# Estimates from a network trained on simulations for materials that may not exist

Crystal; Space group; Theory; 44 component of the elastic stiffness tensor in Voigt notation [GPa]
Sc4RhHf3; Pmm2, No. 25; ML-r2SCAN meta-GGA; 44.0
Ca3YbIn3GaAg2; Amm2, No. 38; ML-r2SCAN meta-GGA; 29.8
SiGePd7Pt7; Fm-3m, No. 225; ML-r2SCAN meta-GGA; 57.2
HfTi2C3; P-3m1, No. 164; ML-r2SCAN meta-GGA; 193.6
Ba3SrAl; Cmcm, No. 63; ML-r2SCAN meta-GGA; 6.0
K2CdGeSe4; Pmna, No. 53; ML-r2SCAN+rVV10 and r2SCAN; 11.0
Mg25Al5In12Au18; P4mm; ML-r2SCAN meta-GGA; 32.6
stannite-type Cu2HgSnTe4; -; ML-r2SCAN+rVV10; 27.6
Rh4NiCu2Pd; R-3m, No. 166; ML-r2SCAN meta-GGA; 76.1
Sr2Pd6Y; I-42m; ML-r2SCAN meta-GGA; 28.5
Ca5B3C6; Im-3m, No. 229; ML-r2SCAN meta-GGA; 36.7
CaSnP; P3m1, No. 156; ML-r2SCAN+rVV10 and r2SCAN; 20.2
V4Zn3Mo2Ru9; P-62m, No. 189; ML-r2SCAN meta-GGA; 103.3
LaAl11; I41/amd, No. 141; ML-r2SCAN meta-GGA; 29.7
Li2AlBS4; I-4; ML-r2SCAN+rVV10; 42.4
SrAu2SnTa; P4/nmm, No. 129; ML-r2SCAN meta-GGA; 30.5
NbPd5Ag2; I4/mmm, No. 139; ML-r2SCAN meta-GGA; 81.6
Zn2Ti5O12; P1, No. 1; ML-r2SCAN meta-GGA; 59.7
La2Zn4CuRh3; R3, No. 146; ML-r2SCAN meta-GGA; 24.8
Ta2ZrIr2In3; Amm2, No. 38; ML-r2SCAN meta-GGA; 66.3
Nb2W3; I4/mmm; ML-r2SCAN+rVV10; 83.6
Sr2Ni3F10; C2/m, No. 12; ML-r2SCAN+U; 35.7
La2CoSi2; C2/m, No. 12; ML-r2SCAN meta-GGA; 45.9
YCuHg; P21/m, No. 11; ML-r2SCAN meta-GGA; 37.0
Sc2GaCrO6; R3, No. 146; ML-r2SCAN+U; 86.7
Tm4Sn6Bi2P3Os; R3c, No. 161; ML-r2SCAN meta-GGA; 34.5
C20H12FeN8Ga; P-1, No. 2; ML-r2SCAN+rVV10; 9.4
ScLaFeNi; P4mm; ML-r2SCAN meta-GGA; 19.0
LaSc6Hg7Br2Cl3; P4/mmm, No. 123; ML-r2SCAN meta-GGA; 12.6
Ni5Se8; F-43m; ML-r2SCAN meta-GGA; 29.2
Pr3BiN; Pm-3m; ML-r2SCAN+rVV10; 37.4
Ni4Pd5; Immm, No. 71; ML-r2SCAN meta-GGA; 91.3